Surrogate-model predictions

Crystal; Symmetry; Case; Method; Remark; Result
wurtzite gallium nitride; P6₃mc; Ba-Y pair (Ba_{Ga}–Y_{Ga}); ML-HSE06 hybrid DFT; shallow levels aren't counted; (0/+) CTL below the CBM 2.56 eV
c-silicon; -; substitutional vanadium dopant paired with the N interstitial; ML-HSE06 hybrid DFT; shallow levels aren't counted; (0/+) CTL below the CBM 1.09 eV
orthorhombic hafnium oxide (HfO₂); Pca2₁; Al-Lu pair (Al_{Hf}–Lu_{Hf}); surrogate HSE06 hybrid DFT; shallow levels aren't counted; (+/2+) CTL below the CBM 5.69 eV
bixbyite In2O3; Ia-3; Ca on In's site next to Sc on In's site; surrogate HSE06 hybrid DFT; shallow levels aren't counted; (-/0) CTL below the CBM 1.71 eV
C-type scandium oxide; -; Fe-N pair (Fe_{Sc}–N_{O}); ML-estimated HSE06 hybrid DFT; shallow levels aren't counted; (+/2+) CTL below the CBM 3.62 eV
4H-silicon carbide; P6₃mc; Al-K pair (Al_{C}–Kᵢ); ML-predicted HSE06 hybrid DFT; shallow levels aren't counted; (+/2+) CTL below the CBM 2.7 eV
orthorhombic disilicon dinitride oxide (Si₂N₂O); Cmc2₁; N-Si pair (N_{O}–Si_{O}); ML-HSE06 hybrid DFT; shallow levels aren't counted; (-/0) CTL below the CBM 3.89 eV
wurtzite zinc oxide; P6₃mc; C-Sn pair (C_{Zn}–Sn_{Zn}); ML-predicted HSE06 hybrid DFT; shallow levels aren't counted; (2+/4+) CTL below the CBM 1.3 eV
baddeleyite (zirconia); -; Be-N pair (Be_{Zr}–N_{O}); surrogate HSE06 hybrid DFT; shallow levels aren't counted; (3-/0) CTL below the CBM 2.5 eV
wurtzite aluminum nitride; -; Hf-Ta pair (Hf_{Al}–Ta_{Al}); ML-estimated HSE06 hybrid DFT; shallow levels aren't counted; (+/2+) CTL below the CBM 2.13 eV
quartz (silica); P3₂21; Ca-vacancy pair (Ca_{Si}–V_{Si}); ML-estimated HSE06 hybrid DFT; shallow levels aren't counted; (2-/-) CTL below the CBM 4.17 eV